Approximate values from a learned model for materials that may not exist (not first-principles results):

At the ML-r²SCAN+rVV10 with HSE06 band edges level, a hexagonal Sc$_5$Si$_3$(10$\bar{1}$0)/orthorhombic AlGaN$_2$(010) [wurtzite (10-10)] stack (remark: this method failed a lab check) shows an electron barrier of 1.72 eV.
According to ML-r2SCAN meta-GGA, $\mathrm{Vac_{Co}}^{×}$ in Co$_2$VGa (No. 225) (Co-rich regime) has a defect formation energy of 1.38 eV.
According to an ML model of a dielectric-dependent hybrid with spin–orbit coupling, β-Al1.25In0.25Ga0.5O3/β-Al1.5Ga0.5O3 on β-Ga2O3(001) (remark: this method failed a lab check) has a hole barrier from the first layer into the second of 0.07 eV.
At the ML-r2SCAN meta-GGA level, AcZnGa$_3$ (No. 107) shows an estimated band gap of 0.00 eV.
At the ML-DD-r²SCANH with spin-orbit coupling level, Rb$_2$Hf$_3$F$_9$ (No. 12) shows an estimated band gap of 2.90 eV.
According to ML-HSE06 hybrid DFT, a (111)-oriented Y$_3$ONS$_2$ surface (No. 12) (from the bulk band edges) has an ionization energy of 5.56 eV.
At the ML-r²SCAN with HSE06's shift level, glassy HfO₂-SnO₂-WO₃-GeO₂ (33 mol% SnO₂, 13 mol% WO₃ and 9 mol% GeO₂, balance HfO₂) (remark: a learned potential made the glass; this method failed a lab check) shows an estimated Tauc gap of 4.02 eV.
At the ML-r2SCAN meta-GGA level, $\mathrm{V_{N}}^{×}$ in Ti$_2$MgN (No. 194) (N-rich regime) shows a defect formation energy of 4.85 eV.
At the ML-r2SCAN meta-GGA level, Ca$_5$Cu$_6$Ni$_{33}$Sn$_8$ (No. 139) shows a shear modulus of 55 GPa.
At the ML-r2SCAN meta-GGA level, Tl/a-HfSiO$_4$ (remark: a learned potential made the glass) shows a unrelaxed work of separation of 0.23 J/m².
According to ML-r²SCAN+rVV10, amorphous HfTaO$_x$N$_y$ (Hf:Ta = 66:34, O:N = 74:26) (remark: a learned potential made the glass) has a formation energy of -2.96 eV/atom.
According to ML-r2SCAN meta-GGA, AgZrSc$_2$O$_7$ (No. 5) (for T = 300 K) has an isotopically pure lattice thermal conductivity of 3.6 W/(m K).
At the ML-r2SCAN meta-GGA level, Rb$_2$Be$_2$Ge$_2$O$_7$ (No. 34) shows a static permittivity of 6.7.
At the ML-r2SCAN meta-GGA level, GeTeSb$_4$ (No. 14) shows an energy of formation of 0.03 eV/atom.
At the ML-r2SCAN meta-GGA level, $\mathrm{V_{Mo}}^{×}$ in HfMoAg$_4$ (No. 65) (Mo-rich regime) shows a defect formation energy of 1.62 eV.
According to ML-r²SCAN with HSE06 band edges, As on Se's site in LiGeSe2 (P-1) (remark: further charges may be stable) has a transition level above valence band (0/-1) of 0.85 eV.
At the ML-r2SCAN meta-GGA level, Pd$_3$Pt/a-HfO$_2$ (remark: a learned potential made the glass) shows a unrelaxed work of separation of 1.38 J/m².
At the ML-r²SCAN+rVV10 level, Sr$_2$CaO$_3$ (No. 12) shows a shear modulus of 67 GPa.
At the ML-r²SCAN+D3 level, amorphous As10Ge11S79 (remark: a learned potential made the glass) shows an estimated gap without tail states of 2.36 eV.
According to ML-r²SCAN with HSE06 band edges, $\mathrm{Na_{Ca}}$ in Na$_2$CaGeO$_4$ (No. 121) (Δμ at the growth limit of lowest defect ΔH$_f$) (remark: further charges may be stable) has a formation energy with Fermi level in mid gap of -0.01 eV.
At the ML-r²SCAN+rVV10 level, MnTaTe$_2$ (No. 64) shows an energy of formation of -0.34 eV/atom.
At the ML-r2SCAN meta-GGA level, Pb-doped Pd at 850 K shows a free energy of segregation to grain boundaries of -0.31 eV.
According to ML-r2SCAN meta-GGA, In18Ge9Te3As4P2 (P63mc) has an energy of formation of -0.22 eV/atom.
According to ML-HSE06 with spin–orbit coupling, the interface of AlP$_{0.125}$Sb$_{0.875}$ with In$_{0.25}$Al$_{0.375}$Ga$_{0.375}$As$_{0.25}$Sb$_{0.75}$ on a (001) GaSb substrate (remark: this method failed a lab check) has an electron barrier from the first layer into the second of -0.30 eV.
At the ML-r²SCAN with hybrid band edges level, a-Si$_{0.8}$Zr$_{0.2}$O$_2$ on 4H-SiC (remark: a learned potential made the glass; this method failed a lab check) shows an electron barrier of 2.38 eV.
According to ML-r2SCAN meta-GGA, amorphous Fe55B23Co18P4 (remark: a learned potential made the glass) has a density of 7.38 g/cm³.
According to ML-r²SCAN+U, TlCeCr$_2$O$_8$ (No. 12) has a mean electron mass of 2.33 m_e.
At the ML-r²SCAN+rVV10 with HSE06 band edges level, the cubic KCl(110)/tetragonal SrAu$_2$O$_4$(100) heterojunction shows a valence offset (film less substrate) of -1.47 eV.
At the ML-r²SCAN+rVV10 with HSE06 band edges level, P-3m1 Ni2In3(0001) on R-3m Th3N4(0001) (remark: this method failed a lab check) shows an electron barrier of 0.89 eV.
According to ML-HSE06 hybrid DFT, a (121)-oriented Li$_4$SnSe$_4$ surface (No. 62) (from the bulk band edges) has an ionization energy of 6.09 eV.
According to ML-r2SCAN meta-GGA, the (102) surface of Ti5Al2Sn (Fmmm) has a work function of 4.00 eV.
At the ML-HSE06 with spin–orbit coupling level, the interface of In$_{0.125}$Ga$_{0.875}$As with Si$_{0.34375}$Ge$_{0.65625}$ on a (001) Si$_{0.5}$Ge$_{0.5}$ substrate (remark: this method failed a lab check) shows a hole barrier from the first layer into the second of -0.13 eV.